{"formula": "amorphous Al0.7Zr0.3O1.65 on monolayer MoS2", "xc": "ML-r2SCAN with hybrid band edges", "remark": "a learned potential made the glass; this method failed a lab check", "conduction band step from the semiconductor to the insulator [eV]": 2.22}
{"formula": "InxGa1−xAs (x = 0.3125)/In0.8125Al0.1875As0.6875Sb0.3125 heterojunction, (001) orientation, at the in-plane lattice constant of InP", "xc": "ML-HSE06+SOC", "remark": "this method failed a lab check", "conduction band step from the first layer to the second layer [eV]": 0.18}
{"formula": "Mo3SnC (molybdenum tin carbide)", "sg": "Pm-3m", "case": "(100) surface", "xc": "ML-RPBE", "E_ads(H) from RPBE [eV]": -0.40}
{"formula": "PbTe(110) covered by Ba3P4(010)", "xc": "ML-r2SCAN+rVV10 with HSE06 band edges", "valence band step from the substrate to the film [eV]": 0.16}
{"formula": "C2H12F6N2Te6Ge2U2", "sg": "P-1", "xc": "ML-r2SCAN+rVV10 and HSE06", "clamped-ion dielectric permittivity ε(∞)": 5.55}
{"formula": "AuRhTe4 (gold rhodium telluride)", "sg": "P21/c", "case": "(001) surface", "xc": "ML-r2SCAN+rVV10", "E_vac − E_F [eV]": 4.87}
{"formula": "amorphous Zn0.69Sc0.31O0.99N0.11", "xc": "ML-r2SCAN+rVV10", "remark": "a learned potential made the glass", "formation energy E_f [eV per atom]": -2.18}
{"formula": "In0.25Ga0.75As0.75Sb0.25/GaAs1−xPx (x = 0.4375) heterojunction, (001) orientation, at the in-plane lattice constant of AlAs0.4375Sb0.5625", "xc": "ML-HSE06+SOC", "remark": "this method failed a lab check", "valence band step from the second layer to the first layer [eV]": 0.13}